Machine-learning estimates, not calculations

film of La(111) (Fm-3m) on MgGeP₂(110) (I-42d) by ML-predicted r2SCAN+rVV10 (remark: this method failed a lab check: work of separation) => work of separation 2.4 J/m²
film of LaNi₂(100) (Fd-3m) on Bi₂Te₂S(0001) (R-3m) by ML-predicted r2SCAN+rVV10 (remark: this method failed a lab check: work of separation) => work of separation 1.7 J/m²
film of PrAlO₃(01-12) (R-3c) on As₂Te₃(001) (C2/m) by ML-predicted r2SCAN+rVV10 => work of separation 0.7 J/m²
I41/a SrMoO4(001) on F-43m SiGe(110) by ML-predicted r2SCAN+rVV10 => work of separation 0.7 J/m²
film of ThNi₂(10-10) (P6/mmm) on CuInTe₂(001) (I-42d) by ML-predicted r2SCAN+rVV10 (remark: this method failed a lab check: work of separation) => work of separation 2.4 J/m²
F-43m CuI(110) on P-3m1 SrMg2Bi2(0001) by ML-predicted r2SCAN+rVV10 => work of separation 0.5 J/m²
Na(110)/Mo₂C(101) by ML-predicted r2SCAN+rVV10 (remark: this method has passed no lab check, and failed one on pairs that react) => work of separation 1.4 J/m²
Fd-3m ZrMo2(100) on Pm-3m NdCd(110) by ML-predicted r2SCAN+rVV10 => work of separation 3 J/m²
film of Li₂Se(110) (Fm-3m) on Rb₂O(110) (Fm-3m) by ML-predicted r2SCAN+rVV10 => work of separation 0.7 J/m²
film of NdSb(100) (Fm-3m) on ZnTe(100) (F-43m) by ML-predicted r2SCAN+rVV10 (remark: this method failed a lab check: work of separation) => work of separation 0.9 J/m²
Os(0001) on Sr2TiO4(001) (K2NiF4 structure) by ML-predicted r2SCAN+rVV10 (remark: this method failed a lab check: a work of adhesion's change between two substrates) => work of separation 0.8 J/m²
film of Ni₃Si(110) (Pm-3m) on PtSn(10-10) (P6₃/mmc) by ML-predicted r2SCAN+rVV10 => work of separation 2.9 J/m²
Ni(111)/LiGaO₂(010) by ML-predicted r2SCAN+rVV10 (remark: this method failed a lab check: a work of adhesion's change between two substrates) => work of separation 1.6 J/m²
Ca(111) on CaF2(110) (fluorite structure) by ML-predicted r2SCAN+rVV10 (remark: this method failed a lab check: a work of adhesion's change between two substrates) => work of separation 0.6 J/m²
P63/mmc CuS(0001) on P63/mmc Er(0001) by ML-predicted r2SCAN+rVV10 => work of separation 5.3 J/m²
Pnma Ir2Si(010) on Cmcm Pd3S(001) by ML-predicted r2SCAN+rVV10 => work of separation 3.1 J/m²
P-3m1 SiTe2(0001) on Pnma SrZnO2(001) by ML-predicted r2SCAN+rVV10 (remark: this method failed a lab check: work of separation) => work of separation 0.6 J/m²
film of Hf₃Al₃C₅(0001) (P6₃/mmc) on Co₂MnSi(111) (Fm-3m) by ML-predicted r2SCAN+rVV10 => work of separation 3.5 J/m²
P-6m2 LiPd(0001) on Pm-3m NiAl(110) by ML-predicted r2SCAN+rVV10 => work of separation 3.2 J/m²
Y(0001) on Hf-ended SrHfO3(010) (orthorhombic perovskite structure) by ML-predicted r2SCAN+rVV10 (remark: this method failed a lab check: a work of adhesion's change between two substrates) => work of separation 2 J/m²
film of TiRu(110) (Pm-3m) on CdSe(10-10) (P6₃mc) by ML-predicted r2SCAN+rVV10 (remark: this method failed a lab check: work of separation) => work of separation 1.9 J/m²
film of CuAl₂(110) (I4/mcm) on Cr₂O₃(0001) (R-3c) by ML-predicted r2SCAN+rVV10 (remark: this method failed a lab check: work of separation) => work of separation 3.1 J/m²
film of NdTe(100) (Fm-3m) on Ni₃C(10-14) (R-3c) by ML-predicted r2SCAN+rVV10 => work of separation 2.5 J/m²
Ti(0001)/polar orthorhombic hafnia-type ZrO₂(110) by ML-predicted r2SCAN+rVV10 (remark: this method failed a lab check: a work of adhesion's change between two substrates) => work of separation 2.7 J/m²
film of RbDyO₂(0001) (R-3m) on SrHfO₃(010) (Pnma) by ML-predicted r2SCAN+rVV10 => work of separation 0.4 J/m²
Tl(0001)/anatase-type TiO₂(101) by ML-predicted r2SCAN+rVV10 (remark: this method failed a lab check: a work of adhesion's change between two substrates) => work of separation 0.5 J/m²
Sr(111) on Nb2O5(111) (B-type pentoxide structure) by ML-predicted r2SCAN+rVV10 (remark: this method failed a lab check: a work of adhesion's change between two substrates) => work of separation 1.9 J/m²
film of TaN(100) (Fm-3m) on YCuS₂(100) (Pnma) by ML-predicted r2SCAN+rVV10 (remark: this method failed a lab check: work of separation) => work of separation 1 J/m²
film of CuAu(101) (P4/mmm) on La₂O₃(01-11) (P-3m1) by ML-predicted r2SCAN+rVV10 (remark: this method failed a lab check: work of separation) => work of separation 0.9 J/m²
P42/mnm IrO2(100) on P3121 BiPO4(10-10) by ML-predicted r2SCAN+rVV10 (remark: this method failed a lab check: work of separation) => work of separation 1.5 J/m²
film of ZnO(10-10) (P6₃mc) on MnF₂(110) (P4₂/mnm) by ML-predicted r2SCAN+rVV10 => work of separation 0.9 J/m²
film of NiSi₂(111) (Fm-3m) on SrHg(111) (Pm-3m) by ML-predicted r2SCAN+rVV10 => work of separation 1.7 J/m²